In0.5Ga0.5As0.9375P0.0625/AlAs0.25Sb0.75 on InAs(001) was studied in ML-HSE06 with spin–orbit coupling (remark: this method failed a lab check), where its hole barrier from the first layer into the second equals 0.07 eV.
A niobium interstitial (Nbᵢ) in trigonal Ba₄Nb₂O₉ (No. 165) was studied in ML-r2SCAN with HSE06 band edges (remark: further charges may be stable), where its transition level above valence band (+1/0) equals 3.92 eV.
Within ML-r2SCAN+rVV10, the monoclinic Bi₂O₃(10-1)/tetragonal LaCuOS(001) interface (remark: this method failed a lab check) is found to have a work of separation of 0.93 J/m².
Within ML-HSE06 on a learned potential's paths, arsenic hopping between interstitial positions in monoclinic arsenic(III) telluride (No. 11) (ion charge: 2, path: the easiest) is found to have a migration barrier of 0.59 eV.
Within ML-r2SCAN+rVV10 with HSE06 band edges, 1L PtTe₂ in contact with ZrSiTe (remark: this method failed a lab check) is found to have an electron barrier of 0.95 eV.
PdGa5 on InGaAs2(001) was studied in ML-r²SCAN, where its interface energy equals 0.47 J/m².
tetragonal Hf₃As (No. 86) was studied in ML-r2SCAN+rVV10, where its shear modulus equals 74 GPa.
Within ML-r²SCAN, cubic LaBi₂Ge (No. 204) is found to have a bulk modulus of 54 GPa.
the In₀.₅₆₂₅Ga₀.₄₃₇₅As₀.₈₇₅P₀.₁₂₅–MgSe₀.₃₇₅S₀.₆₂₅ heterointerface grown on InP(110) was studied in ML-HSE06 with spin–orbit coupling (remark: this method failed a lab check), where its hole barrier from the first layer into the second equals 1.98 eV.
tetragonal Ti₂Fe₆Mo₆N₃ (No. 99) was studied in ML-r²SCAN, where its bulk modulus equals 231 GPa.
Within ML-r2SCAN+D3, amorphous Ge10Te90 (remark: a learned potential made the glass) is found to have a formation energy of 0.10 eV/atom.
Within ML-r2SCAN+rVV10 with HSE06 band edges, Ag-site Sm in AgZnInSe3 (silver zinc indium selenide) (Cm, monoclinic) (remark: further charges may be stable; 4f levels left out) is found to have a transition level above valence band (+1/0) of 0.91 eV.